Machine-learning estimates, not calculations

InGaZnO4 (P2/m), Zr on the Ga site beside Zn substituting for O, an ordered alloy by ML-predicted HSE06 (remark: shallow levels aren't counted) → +2/+1 level below the conduction band minimum 1.26 eV
monoclinic ZrO2, complex of Ba substituting for Zr and substitutional W on the Zr sublattice by ML-HSE06 (remark: shallow levels aren't counted) → depth of the +2/0 level below the CBM 4.1 eV
4H-SiC, S substituting for C with Mn at an interstitial site as its nearest neighbour by ML-predicted HSE06 (remark: shallow levels aren't counted) → charge transition level (+1/0) below the conduction band minimum 0.35 eV
monoclinic Ga2O3, interstitial Ni atom immediately neighbouring a single Na atom replacing Ga by surrogate HSE06 (remark: shallow levels aren't counted) → -1/-2 level below the conduction band minimum 0.14 eV
wurtzite beryllium oxide (P63mc, hexagonal), antisite O on the Be sublattice adjacent to the vanadium interstitial by ML-HSE06 hybrid DFT (remark: shallow levels aren't counted) → transition level below conduction band (+3/+2) 8.2 eV
wurtzite ZnO, single Be interstitial next to the Zr-on-Zn substitution by ML-predicted HSE06 (remark: shallow levels aren't counted) → transition level below conduction band (+4/+2) 0.51 eV
zinc-blende GaAs, Nb_Ga-V_As pair by ML-HSE06 (remark: shallow levels aren't counted) → energy of the +2/+1 transition below the conduction band bottom 1.15 eV
zinc-blende AlAs, nearest-neighbour configuration of the Ca_Al substitutional defect and an interstitial Mn atom by ML-HSE06 (remark: shallow levels aren't counted) → distance of the 0/-1 level below the conduction band 0.18 eV
Hf0.5Zr0.5O2 in hafnia's polar orthorhombic form, with Hf and Zr in alternate (001) planes, interstitial Co atom in the first coordination shell of the Ga-on-Hf substitution by ML-HSE06 (remark: shallow levels aren't counted) → charge transition level (+1/0) below the conduction band minimum 2.55 eV
wurtzite AlN (P63mc), nearest-neighbor pair of an extra, interstitial Li atom and substitutional Li on the Al sublattice by surrogate HSE06 (remark: shallow levels aren't counted) → CBM-referenced depth of ε(0/-1) 4.42 eV
zinc-blende ZnTe, Be-on-Zn substitution adjacent to the V_Te defect by surrogate HSE06 (remark: shallow levels aren't counted) → ε(+2/0) measured down from the conduction band edge 1.17 eV
rock-salt MgO, Br_O-Sr_Mg pair by estimated HSE06 (remark: shallow levels aren't counted) → transition level below conduction band (+3/+2) 6.52 eV
zinc-blende InP, nearest-neighbour pair of substitutional F on the P site and substitutional F on the P site by surrogate HSE06 (remark: shallow levels aren't counted) → distance of the +2/+1 level below the conduction band 0.31 eV
HfO2 (Pca21), W substituting for Hf paired with an extra, interstitial Fe atom by surrogate HSE06 (remark: shallow levels aren't counted) → E_C − ε(+5/+4) 4.79 eV
zinc-blende SiGe (F-43m), C substituting for Si with an interstitial Cr atom as its nearest neighbour, an ordered alloy by ML-predicted HSE06 (remark: shallow levels aren't counted) → +1/0 transition level relative to the CBM (downward) 0.41 eV
θ-Al2O3, Hf_Al-Sr_Al complex by estimated HSE06 (remark: shallow levels aren't counted) → energy of the 0/-1 transition below the conduction band bottom 0.54 eV
bixbyite In2O3, Si on O's site next to interstitial Cu by ML-predicted HSE06 (remark: shallow levels aren't counted) → charge transition level (+5/+3) below the conduction band minimum 1.21 eV
tungstenite (WS2) (P63/mmc), N_S-Ti_W complex by surrogate HSE06 (remark: shallow levels aren't counted) → charge transition level (-2/-3) below the conduction band minimum 0.1 eV
α-quartz SiO2, Cr_i-O_i complex by surrogate HSE06 (remark: shallow levels aren't counted) → charge transition level (0/-1) below the conduction band minimum 3.12 eV
cubic Y2O3, Sr_Y substitution paired with a C_i interstitial by estimated HSE06 (remark: shallow levels aren't counted) → energy of the +1/0 transition below the conduction band bottom 2.77 eV
bulk 2H-WSe2, Mo_W substitutional defect and Mg occupying one W site side by side by ML-estimated HSE06 (remark: shallow levels aren't counted) → ε(-2/-3) measured down from the conduction band edge 0.36 eV
zinc-blende GaP, V_P-Li_i pair by surrogate HSE06 (remark: shallow levels aren't counted) → transition level below conduction band (0/-2) 0.66 eV
Si2N2O (Cmc21), Cl_N-N_O pair by estimated HSE06 (remark: shallow levels aren't counted) → -1/-3 thermodynamic level below the CBM 0.37 eV
wurtzite GaN (P63mc), complex of Cd in place of one Ga atom and a Sr atom occupying a Ga site by ML-HSE06 (remark: shallow levels aren't counted) → E_C − ε(0/-1) 2.58 eV